Estimated by a model fitted to DFT

Q: What does estimated HSE give for S on C's site next to interstitial Mn in C (Fd-3m) (remark: shallow levels aren't counted)?
A: The ε(2+/1+) − E_v is 1.48 eV.

Task: estimate the estimated HSE result for the Ga-Ga pair (Gaᵢ–Gaᵢ) in β-gallium(III) oxide (C2/m, No. 12) (remark: shallow levels aren't counted).
Answer: ε(2+/0) − E_v 4.02 eV

Task: estimate the ML-estimated HSE result for the In-Lu pair (In_Hf–Lu_Hf) in polar orthorhombic hafnia (Pca2₁, No. 29) (remark: shallow levels aren't counted).
Answer: ε(2+/1+) − E_v 0.36 eV

Q: What does estimated HSE give for the Mg-P pair (Mg_B–P_B) in hexagonal boron nitride (remark: shallow levels aren't counted)?
A: The ε(1+/1−) − E_v is 3.83 eV.